The ML-estimated bandgap of TlLuTe2 is 1.11 electron-volts at ambient temperature.